# Predictions of a model fitted to DFT for materials that may not exist (not simulated directly)

- Pnma GeS(100) on I4/mcm TlInTe2(100), fit 2: ML-r2SCAN+rVV10 with HSE06 band edges valence band step from TlInTe2 to GeS 0.39 eV
- Fm-3m Au(111) grown on C2/m AlNbO4(110), lattice match 2: ML-r2SCAN+rVV10 (remark: this method failed a lab check) ideal work of separation 0.65 J/m2
- Ba3AuN in P21/m, Ba–Au antisite pair, charge: 0: ML-r²SCAN defect formation energy E_form of a closely spaced antisite pair 2.36 eV
- BaAl5Ga2 in Immm: ML-r²SCAN bulk modulus 60 GPa
- In0.8125Ga0.1875As0.6875P0.3125/ZnMgSe (Zn content 62.5%) heterojunction grown on InP(001): ML-HSE06 + spin-orbit coupling (remark: this method failed a lab check) valence band step from Zn0.625Mg0.375Se to In0.8125Ga0.1875As0.6875P0.3125 1.04 eV
- Sc2ZrZn6 in P6/mmm: ML-r²SCAN plasma energy 4.52 eV
- Ba2Ga7Ge in P-4m2: ML-r²SCAN electrical resistivity at 300 K 27.7 μΩ cm
- AmScO3 in Pnma: ML-r²SCAN α_V/3 at 300 K 8.1 10⁻⁶/K
- Ca5Sn3Pt3Au in R-3: ML-r²SCAN plasma energy 2.98 eV
- YGa3O6 in Pna21: ML-r²SCAN effective hole mass 9.3 m₀
- amorphous Si0.57B0.43O1.53N0.17: ML-r2SCAN+rVV10 (remark: a learned potential made the glass) material density 2.10 g/cc
- Ca2TmInP2Se8 in P-1, neutral Se vacancy, Se-rich: ML-r2SCAN+rVV10 formation enthalpy 1.28 eV
- MgScGaO4 in R3m: ML-GW (G₀W₀@r2SCAN) estimated E_gap 5.79 eV
- monolayer WSe2 on 1T-TaSe2: ML-r2SCAN+rVV10 unrelaxed W_sep 0.30 J/m2
- SrMn3Al9 in C2/m: ML-r²SCAN estimated E_gap 0.00 eV
- Y2O2(SO4) in C2/c, (20-1) surface plane, from the bulk band edges: ML-HSE06 valence band maximum below the vacuum level 7.96 eV